ML-r2SCAN with HSE06 band edges gives hydrogen in an interstitial position in ruthenium tetraphosphide in C2, no. 5 (remark: further charges may be stable) an acceptor ionization energy (0/1-) of 1.42 eV.
ML-HSE06 hybrid DFT predicts that a titanium-on-gallium antisite in TiGaBa2S5 in Cmc2_1, no. 36 (remark: further charges may be stable) has an acceptor ionization energy (0/1-) of 1.71 eV.
ML-r2SCAN with HSE06 band edges gives sulfur-site chlorine in Cd3Mg2SeS4 in I-4m2, no. 119 (remark: further charges may be stable) an acceptor ionization energy (0/1-) of 2.73 eV.
ML-HSE06 hybrid DFT gives Ni on Sn's site in SnO2 in P42/mnm (remark: further charges may be stable) an acceptor ionization energy (0/1-) of 1.39 eV.
ML-HSE06 hybrid DFT gives oxygen-site chlorine in lead(II) oxide in Fm-3m, no. 225 (remark: further charges may be stable) an acceptor ionization energy (0/1-) of 1.75 eV.
ML-r2SCAN+rVV10 with HSE06 band edges predicts that Cl on O's site in Sn3O4 in P21/c (remark: further charges may be stable) has an acceptor ionization energy (0/1-) of 2.37 eV.
ML-DD-RSH-CAM predicts that a tellurium-on-calcium antisite in CaCd7Te8 in F-43m, no. 216 (remark: further charges may be stable) has an acceptor ionization energy (0/1-) of 1.78 eV.
ML-HSE06 hybrid DFT gives chlorine-site selenium in IrS6Cl3 in R-3c, no. 167 (remark: further charges may be stable) an acceptor ionization energy (0/1-) of 1.62 eV.
ML-r2SCAN+rVV10 with HSE06 band edges gives indium-site chromium in ordered InAs0.875P0.125 in F-43m, no. 216 (remark: further charges may be stable) an acceptor ionization energy (0/1-) of 0.56 eV.
ML-r2SCAN with HSE06 band edges gives strontium-site lithium in strontium molybdate in P2_1/c, no. 14 (remark: further charges may be stable) an acceptor ionization energy (0/1-) of 1.60 eV.
ML-r2SCAN with HSE06 band edges predicts that an oxygen interstitial in Ga4B6O15 in R3, no. 146 (remark: further charges may be stable) has an acceptor ionization energy (0/1-) of 2.60 eV.
ML-r2SCAN+rVV10 with HSE06 band edges predicts that gallium-site manganese in GaCdSbS in R3m, no. 160 (remark: further charges may be stable) has an acceptor ionization energy (0/1-) of 0.19 eV.